Formula  Symmetry  Method  Refr. index
orthorhombic Mg2(OH)3Cl  No. 62  ML-HSE06  1.565
PbSnI2  R3m  ML-r²SCAN and r²SCAN+rVV10  2.89
triclinic PbAsF7  No. 2  ML-HSE06  1.598
tetragonal Na4CdV5O15F  No. 75  ML-r²SCAN  1.88
YZrF7  P21  ML-r²SCAN  1.492
monoclinic Cu4CoGe2S7  No. 5  ML-r²SCAN and PBEsol+U  3.51
Ca2MnSnO6  Fm-3m  ML-HSE06, on the structure from r²SCAN+U, of the electrons alone, at long wavelengths  2.20
tetragonal copper uranium selenide (Cu4USe4)  No. 121  ML-HSE06  2.94
orthorhombic praseodymium vanadium oxide (Pr2V4O13)  No. 54  ML-r²SCAN  1.97
orthorhombic Na2Ni4SeS2O9  No. 44  ML-HSE06  1.84
orthorhombic LiH2AsO4  No. 33  ML-r²SCAN  1.566
AlIr2O6  Cmmm  ML-r²SCANh, of the electrons alone, at long wavelengths  3.56
rhombohedral Rb3Lu(OH)6  No. 167  ML-HSE06  1.576
rhombohedral ScBO3  No. 161  ML-HSE06, of the electrons alone, at long wavelengths  1.84
monoclinic Al4Ga4Si3O15  No. 8  ML-r²SCAN, of the electrons alone, at long wavelengths  1.82
trigonal PrBO3  No. 156  ML-r²SCAN, of the electrons alone, at long wavelengths  1.88
monoclinic strontium lanthanum scandium telluride (SrLaScTe4)  No. 10  ML-r²SCAN and r²SCAN+rVV10  2.78
monoclinic rubidium zinc aluminum selenide (RbZnAlSe3)  No. 9  ML-r²SCAN, of the electrons alone, at long wavelengths  2.14
monoclinic Mg2MoO4(SO3)  No. 4  ML-r²SCAN  1.67
monoclinic hafnium tin oxide (HfSn3O8)  No. 13  ML-r²SCAN  2.04
tetragonal MgGa2GeP4  No. 121  ML-r²SCAN  3.02
monoclinic Ba2Te3S8  No. 15  ML-r²SCAN, of the electrons alone, at long wavelengths  2.49
Mg2SbP3  Cmc21  ML-r²SCAN  2.75
K2Ba2Sc6Bi2O15  P21/c  ML-HSE06  2.02